Machine-learning estimates, not calculations

Pm-3m VIr3(111) on Fm-3m Pt(100) by estimated r2SCAN+rVV10 → work of separation 4.87 J m⁻²
Co(0001) on Si-ended W5Si3(110) (W5Si3 structure) by estimated r2SCAN+rVV10 (remark: this method has passed no lab check, and failed one on pairs that react) → work of separation 4.2 J m⁻²
cubic ScN(100) with a trigonal IrGe4(10-11) overlayer by estimated r2SCAN+rVV10 (remark: this method failed a lab check: work of separation) → work of separation 1.47 J m⁻²
fcc Ag(110) with a tetragonal Nb21S8(110) overlayer by estimated r2SCAN+rVV10 → work of separation 2.91 J m⁻²
hexagonal Mg(10-10) with an orthorhombic SrSn(010) overlayer by estimated r2SCAN+rVV10 → work of separation 0.98 J m⁻²
hexagonal CdSe(11-20) with a cubic Ir3Ge7(110) overlayer by estimated r2SCAN+rVV10 (remark: this method failed a lab check: work of separation) → work of separation 0.94 J m⁻²
tetragonal Hf2Si(211) with a hexagonal AlB2(10-12) overlayer by estimated r2SCAN+rVV10 → work of separation 3.7 J m⁻²
γ′-Cu3Al(100) with a tetragonal Ni3P(101) overlayer by estimated r2SCAN+rVV10 → work of separation 3.26 J m⁻²
K(110)/Ti-ended 312 MAX-type Ti3SiC2(0001) stack by estimated r2SCAN+rVV10 (remark: this method has passed no lab check, and failed one on pairs that react) → work of separation 0.83 J m⁻²
Fm-3m NbC(100) on Fm-3m VN(100) by estimated r2SCAN+rVV10 → work of separation 1.64 J m⁻²
Pnma PtSi(100) on R32 Ni3Se2(01-12) by estimated r2SCAN+rVV10 → work of separation 2.02 J m⁻²
rhombohedral BaGeF6(01-12) with a cubic Ni3Ge(100) overlayer by estimated r2SCAN+rVV10 (remark: this method failed a lab check: work of separation) → work of separation 0.67 J m⁻²
P21212 Pd7Se4(100) on I41/a CaZnF4(001) by estimated r2SCAN+rVV10 (remark: this method failed a lab check: work of separation) → work of separation 0.54 J m⁻²
Al(001) on ZrO2(111) (baddeleyite structure) by estimated r2SCAN+rVV10 (remark: this method failed a lab check: a work of adhesion's change between two substrates) → work of separation 1.07 J m⁻²
cubic ZrIr3(111) with a cubic ZrRh3(111) overlayer by estimated r2SCAN+rVV10 → work of separation 5.62 J m⁻²
tetragonal Cu2ZnGeSe4(101) with a hexagonal TlInS2(0001) overlayer by estimated r2SCAN+rVV10 → work of separation 0.28 J m⁻²
orthorhombic SrSnO3(001) with a pyrochlore Ca2Ta2O7(110) overlayer by estimated r2SCAN+rVV10 → work of separation 1.15 J m⁻²
Pnma TiSi(001) on Fddd Sc2Te3(001) by estimated r2SCAN+rVV10 (remark: this method failed a lab check: work of separation) → work of separation 0.88 J m⁻²
rhombohedral Sb2TeSe2(0001) with a rock-salt LiF(100) overlayer by estimated r2SCAN+rVV10 → work of separation 0.24 J m⁻²
SnSe(010) [Cmcm] with a rhombohedral HgIn(10-14) overlayer by estimated r2SCAN+rVV10 (remark: this method failed a lab check: work of separation) → work of separation 0.6 J m⁻²
cubic CaS(100) with a hexagonal TaSi2(0001) overlayer by estimated r2SCAN+rVV10 (remark: this method failed a lab check: work of separation) → work of separation 1.24 J m⁻²
Fm-3m Ag(111) on I-4 Ni3P(101) by estimated r2SCAN+rVV10 → work of separation 2.22 J m⁻²
orthorhombic BiF3(010) with a tetragonal CoPt(101) overlayer by estimated r2SCAN+rVV10 (remark: this method failed a lab check: work of separation) → work of separation 0.54 J m⁻²
rhombohedral Al2O3(01-12) with a hexagonal Zn(10-10) overlayer by estimated r2SCAN+rVV10 (remark: this method failed a lab check: work of separation) → work of separation 0.74 J m⁻²